Estimates for ideal, clean interfaces

estimated r2SCAN+rVV10 gives Cmcm NiB(110) on P63/mmc BaAgP(10-12) (remark: this method failed a lab check: work of separation) an ideal work of separation (W_sep) of 1.88 J/m^2. estimated r2SCAN+rVV10 gives the Cd2GeAs4(001)/ferroelectric orthorhombic ZrO2(100) interface an ideal work of separation (W_sep) of 0.65 J/m^2. estimated r2SCAN+rVV10 predicts that the Al(100)/Ag2F(01-11) interface has an ideal work of separation (W_sep) of 2.25 J/m^2. estimated r2SCAN+rVV10 gives the Pt2Si(101)/CdGeAs2(110) interface (remark: this method failed a lab check: work of separation) an ideal work of separation (W_sep) of 1.73 J/m^2. estimated r2SCAN+rVV10 gives the Pm(0001)/ZrSi2(001) interface an ideal work of separation (W_sep) of 2.74 J/m^2. estimated r2SCAN+rVV10 predicts that Ni(111) on Al2SiO5(101) (andalusite structure) (remark: this method failed a lab check: a work of adhesion's change between two substrates) has a separation work of 0.97 J/m^2. estimated r2SCAN+rVV10 predicts that the Os(0001)/Y2C3(110) interface has an ideal work of separation (W_sep) of 2.91 J/m^2. estimated r2SCAN+rVV10 gives the IrO2(100)/Ge(110) interface (remark: this method failed a lab check: work of separation) an ideal work of separation (W_sep) of 2.49 J/m^2. estimated r2SCAN+rVV10 predicts that Cmce FeSi2(010) on C2/c Y2SiO5(11-1) has an ideal work of separation (W_sep) of 1.26 J/m^2. estimated r2SCAN+rVV10 gives the IrO2(110)/TaIrTe4(001) interface an ideal work of separation (W_sep) of 0.83 J/m^2. estimated r2SCAN+rVV10 gives R-3m AgInO2(01-12) on F-43m YNiSb(110) an ideal work of separation (W_sep) of 1.49 J/m^2. estimated r2SCAN+rVV10 gives the CaMoO4(101)/SrCaGe(001) interface an ideal work of separation (W_sep) of 0.88 J/m^2. estimated r2SCAN+rVV10 predicts that I4/mcm W2B(101) on Pm-3m MgAg(110) has an ideal work of separation (W_sep) of 2.99 J/m^2. estimated r2SCAN+rVV10 gives the Mo5Si3(100)/KLaTe2(10-14) interface (remark: this method failed a lab check: work of separation) an ideal work of separation (W_sep) of 1.53 J/m^2. estimated r2SCAN+rVV10 predicts that Pa-3 CuS2(100) on P-6m2 WN(0001) has an ideal work of separation (W_sep) of 3.69 J/m^2. estimated r2SCAN+rVV10 gives the Ta3B2(100)/Sn(110) interface an ideal work of separation (W_sep) of 2.87 J/m^2. estimated r2SCAN+rVV10 predicts that the CuSe2(001)/AlTi4N3(0001) interface has an ideal work of separation (W_sep) of 4.24 J/m^2. estimated r2SCAN+rVV10 gives Fd-3m LaNi2(100) on P63/mmc MnAs(10-10) an ideal work of separation (W_sep) of 2.39 J/m^2. estimated r2SCAN+rVV10 predicts that the FeAl3Si2(001)/Ba2SnO4(001) interface (remark: this method failed a lab check: work of separation) has an ideal work of separation (W_sep) of 2.17 J/m^2. estimated r2SCAN+rVV10 gives the TiAlN2(001) [rock salt (100)]/ZnIn2Se4(001) interface (remark: this method failed a lab check: work of separation) an ideal work of separation (W_sep) of 1.73 J/m^2. estimated r2SCAN+rVV10 gives the PtCoO2(0001)/TaTe2(20-1) interface an ideal work of separation (W_sep) of 2.53 J/m^2. estimated r2SCAN+rVV10 gives P6/mmm NbAu2(11-20) on Fm-3m Fe3Al(100) an ideal work of separation (W_sep) of 3.77 J/m^2. estimated r2SCAN+rVV10 gives Fm-3m BaTe(100) on F-43m BeSe(110) an ideal work of separation (W_sep) of 0.32 J/m^2. estimated r2SCAN+rVV10 gives the interface between La(001) and BeAl2O4(100) (remark: this method failed a lab check: a work of adhesion's change between two substrates) a separation work of 2.06 J/m^2. estimated r2SCAN+rVV10 predicts that the Co2MnGa(100)/Ni3Sn4(100) interface has an ideal work of separation (W_sep) of 3.56 J/m^2. estimated r2SCAN+rVV10 gives the Pd(111)/CdP2(100) interface (remark: this method failed a lab check: work of separation) an ideal work of separation (W_sep) of 2.15 J/m^2. estimated r2SCAN+rVV10 gives the Pt2B(0001)/monoclinic MoO2(10-1) interface an ideal work of separation (W_sep) of 1.2 J/m^2. estimated r2SCAN+rVV10 predicts that the Ba3SnO(100)/NiSb(10-10) interface has an ideal work of separation (W_sep) of 1.55 J/m^2. estimated r2SCAN+rVV10 gives the Hf2Ge(112)/TiO2(101) [I41/amd] interface (remark: this method failed a lab check: work of separation) an ideal work of separation (W_sep) of 2.24 J/m^2. estimated r2SCAN+rVV10 gives the LiZnP(110)/BP(110) interface an ideal work of separation (W_sep) of 0.99 J/m^2. estimated r2SCAN+rVV10 predicts that the Nb5B6(010)/SrTe(100) interface (remark: this method failed a lab check: work of separation) has an ideal work of separation (W_sep) of 1.36 J/m^2. estimated r2SCAN+rVV10 gives the Y2C(10-14)/TiRu(110) interface an ideal work of separation (W_sep) of 2.69 J/m^2.